ML-r2SCAN+rVV10 gives orthorhombic RbPbPS₄ (Pnma, No. 62) an energy separation to the next conduction band of 0.03 eV.